Compound  Symmetry  System  Functional  Remark  ε(0/−1) − Ev [eV]
WO₈P₂  C2/m, monoclinic  N-on-O substitution  ML-r2SCAN+rVV10 with HSE06 band edges  further charges may be stable  1.64
calcium lanthanum niobium oxide Ca₂LaNbO₆  Pc, monoclinic  Mg-on-La substitution  ML-r2SCAN with HSE06 band edges  further charges may be stable  1.09
C₃₂H₂₈F₆N₈O₄Zn  P-1, triclinic  F vacancy defect  ML-r2SCAN+rVV10 with HSE06 band edges  further charges may be stable  3.61
zinc-blende Sn₀.₅Si₀.₅  -  B-on-Si substitution  ML-r2SCAN with HSE06 band edges  further charges may be stable  0.01
CuBS₂  Pna2₁, orthorhombic  Cu vacancy defect  ML-r2SCAN with HSE06 band edges  further charges may be stable  0.14
Sr₂SCN₂  R-3m, rhombohedral  N self-interstitial  ML-HSE06  further charges may be stable  2.27
silver magnesium tin sulfide Ag₂MgSnS₄  I-4, tetragonal  Pt-on-Mg substitution  ML-r2SCAN with HSE06 band edges  further charges may be stable  1.53
Al₇BN₈  Cm, monoclinic  Al on the N site  ML-HSE06  further charges may be stable  4.09
barium hexafluorogermanate  R-3m, rhombohedral  La-on-Ba substitution  ML-r2SCAN with HSE06 band edges  further charges may be stable  6.93
Ga₂GeSe  I-42d, tetragonal  Ga vacancy defect  ML-r2SCAN with HSE06 band edges  further charges may be stable  0.42
Sr₃Ba₂Si₁₅N₂₂  Cmce, orthorhombic  N vacancy defect  ML-DD-RSH-CAM  further charges may be stable  3.56
marcasite-type osmium ditelluride  -  F-on-Te substitution  ML-DD-RSH-CAM  further charges may be stable  0.50
strontium calcium molybdenum oxide Sr₂CaMoO₆  P2₁/c, monoclinic  Co-on-Mo substitution  ML-HSE06  further charges may be stable  1.00
BiC3N3H6S6  P-1  N on H's site  ML-r2SCAN with HSE06 band edges  further charges may be stable  2.50
Sr6ZrO8  Fm-3m  Si on Zr's site  ML-HSE06  further charges may be stable  4.97
strontium aluminum arsenide Sr₃AlAs₃  Cmce, orthorhombic  Li-on-Sr substitution  ML-r2SCAN+rVV10 with HSE06 band edges  further charges may be stable  0.22
MgZnS2  P-4m2  S on Zn's site  ML-r2SCAN with HSE06 band edges  further charges may be stable  2.13
ordered Cd₀.₈Zn₀.₂Te  R3m, rhombohedral  N-on-Te substitution  ML-HSE06  further charges may be stable  0.07
yttrium chromium selenide YCrSe₃  Pnma, orthorhombic  Se on the Cr site  ML-r2SCAN with HSE06 band edges  further charges may be stable  0.54
barium zinc niobate  P-3m1, trigonal  interstitial H  ML-HSE06  further charges may be stable  4.15
Bi₃SbTe₆  R-3m, rhombohedral  N-on-Te substitution  ML-r2SCAN+rVV10 with HSE06 band edges  further charges may be stable  0.00
CsTlV2O6  C2/c  V vacancy  ML-r2SCAN with HSE06 band edges  further charges may be stable  1.86
copper beryllium gallium selenide CuBeGaSe₃  Cm, monoclinic  Mg-on-Ga substitution  ML-r2SCAN with HSE06 band edges  further charges may be stable  0.10
strontium zinc bismuth antimonide Sr₂ZnBiSb  Cmc2₁, orthorhombic  Cr-on-Bi substitution  ML-HSE06  further charges may be stable  0.23
CdAlSbTe  R3m  Sn on Sb's site  ML-DD-RSH-CAM  further charges may be stable  0.38
bismuth zinc zirconium oxide Bi₂ZnZrO₆  R3, rhombohedral  Ni-on-Zn substitution  ML-r2SCAN with HSE06 band edges  further charges may be stable  3.41
weberite calcium pyroantimonate  -  C-on-Sb substitution  ML-r2SCAN with HSE06 band edges  further charges may be stable  1.49
nickel molybdenum nitride Ni₃MoN₄  Pmn2₁, orthorhombic  Mo vacancy defect  ML-r2SCAN with HSE06 band edges  further charges may be stable  1.26
lanthanum oxyorthosilicate  P2₁/c, monoclinic  Zr-on-La substitution  ML-r2SCAN with HSE06 band edges  further charges may be stable  5.73
Ag3AsSe4  Pmn21  Si on As's site  ML-r2SCAN+rVV10 with HSE06 band edges  further charges may be stable  0.05
strontium gallium niobium oxide Sr₂GaNbO₆  I4/m, tetragonal  W-on-Nb substitution  ML-HSE06  further charges may be stable  4.39
gallium antimonide  F-43m, cubic  Ca-on-Ga substitution  ML-DD-RSH-CAM  further charges may be stable  0.01